Estimates for ideal, clean interfaces

1. Li(110)/Sn-terminated orthorhombic perovskite-type SrSnO3(010) interface: estimated r2SCAN+rVV10 (remark: this method failed a lab check: a work of adhesion's change between two substrates) work of separation W_sep 3.09 J/m^2
2. Pt(111)/FeSi-type CoSi(110) interface: estimated r2SCAN+rVV10 (remark: this method has passed no lab check, and failed one on pairs that react) work of separation W_sep 3.97 J/m^2
3. ScAl3(110) [Pm-3m] deposited on VN(100) [Fm-3m]: estimated r2SCAN+rVV10 work of separation W_sep 2.32 J/m^2
4. Pb(001)/rhombohedral trifluoride-type AlF3(01−12) interface: estimated r2SCAN+rVV10 (remark: this method failed a lab check: a work of adhesion's change between two substrates) work of separation W_sep 0.25 J/m^2
5. Sb(0001) [R-3m] deposited on HoTl(110) [Pm-3m]: estimated r2SCAN+rVV10 work of separation W_sep 1.13 J/m^2
6. NiSi(001) [Pnma] deposited on HfB2(0001) [P6/mmm]: estimated r2SCAN+rVV10 work of separation W_sep 4.55 J/m^2
7. Fm-3m ScS(100) on P4/mbm RbAlF4(001): estimated r2SCAN+rVV10 (remark: this method failed a lab check: work of separation) work of separation W_sep 0.11 J/m^2
8. YPt2(111) [Fd-3m] deposited on MgI2(0001) [P-3m1]: estimated r2SCAN+rVV10 (remark: this method failed a lab check: work of separation) work of separation W_sep 0.55 J/m^2